Formula, Space group, Case, Theory, Remark, Result
BLa3Rh4Sr2, "P-4m2, no. 115", -, ML-r2SCAN, -, rigidity modulus 17 GPa
Au4Mn, "I4/m, no. 87", -, ML-r2SCAN, without LO-TO splitting, highest phonon wavenumber at q = 0 (without LO–TO splitting) 162 1/cm
Ge11O24Pd, "P1, no. 1", -, ML-r2SCAN, -, estimated bandgap 1.8 eV
In, "P6_3/mmc, no. 194", Cu at infinite dilution, ML-r2SCAN, -, solution energy relative to the elemental solute 0.8 eV
amorphous C51Sn49 at 1.536 g/cm³, -, -, ML-r2SCAN+rVV10, a learned potential made the glass, formation energy per atom 0.5 eV/atom
Mg(321) slab, "Im-3m, no. 229", -, ML-r2SCAN, -, E_vac − EF 3.7 eV
Ca9Mg3N20P4Si4, "P-1, no. 2", -, ML-r2SCAN+rVV10, -, formation energy -1.4 eV/atom
TaB2 contact to AlGaN2(10-10), -, -, ML-r2SCAN, -, interface energy E_int 1.5 J/m^2
film of P2_12_12_1 GeF2(011) on R3m BaTiO3(11-20), -, -, ML-r2SCAN+rVV10 with HSE06 band edges, -, VBM of GeF2 relative to BaTiO3 0.6 eV
N4Sc3Ti2(111) slab, "C2/m, no. 12", -, ML-r2SCAN, -, E_vac − EF 2.8 eV
Ni(111) on BN(110) (zinc blende structure), -, -, ML-r2SCAN+rVV10 with HSE06 band edges, -, barrier height ΦBn 3.1 eV
amorphous Pr0.8Si0.2O1.6 on monolayer MoTe2, -, -, ML-r2SCAN with hybrid band edges, a learned potential made the glass; this method failed a lab check; 4f levels left out, electron tunneling barrier 3.0 eV
BSe, "R-3m, no. 166", "H interstitial, at the defect's most favorable μ limit", ML-r2SCAN+rVV10 with HSE06 band edges, further charges may be stable, formation energy with the Fermi level at midgap 2.6 eV
ZrSiS–single-layer WSSe (S side down) interface, -, -, ML-r2SCAN+rVV10 with HSE06 band edges, this method failed a lab check, barrier height ΦBn 0.9 eV
O4PbTi, "Pmn2_1, no. 31", vacant O site, ML-r2SCAN with HSE06 band edges, further charges may be stable, (0/+) thermodynamic transition level above the valence band edge 2.1 eV
HfO12Sr4Zr3, "P-1, no. 2", -, ML-HSE06, -, estimated bandgap 5.3 eV
Al(001) on Ti-ended CaTiO3(010) (orthorhombic perovskite structure), -, -, ML-r2SCAN+rVV10 with HSE06 band edges, -, barrier height ΦBn 0.2 eV
Sc4SbP3, Amm2, -, ML-r2SCAN+rVV10, -, rigidity modulus 61 GPa
amorphous SiO2/HfO2 with an oxide layer of 75% Ra and 25% Mg, -, -, ML-r2SCAN, a learned potential made the glass; this method failed a lab check; the HfO2 is largely crystalline, gate threshold voltage shift -1.00 V
a-BiSeS (atomic ratio Bi:Se:S = 33:38:29), -, -, ML-r2SCAN+rVV10, a learned potential made the glass, formation energy per atom -0.2 eV/atom
CuK2O12V4, "P2_1/c, no. 14", -, ML-r2SCAN, -, formation energy -2.3 eV/atom
amorphous Zr78Hf22 oxynitride with 16% N, -, -, ML-r2SCAN with HSE06's shift, a learned potential made the glass; this method failed a lab check, estimated E_Tauc 3.8 eV
Pm-3m Ni3Si(110) on P4/nmm PbBrF(001), -, -, ML-r2SCAN+rVV10 with HSE06 band edges, this method failed a lab check, barrier height ΦBn 0.5 eV
"interface of YInO3 with La0.5Y0.5ScO3, pseudomorphic on SmLuO3(001)", -, -, an ML model of a dielectric-dependent hybrid with spin–orbit coupling, this method failed a lab check, VBM of YInO3 relative to La0.5Y0.5ScO3 0.1 eV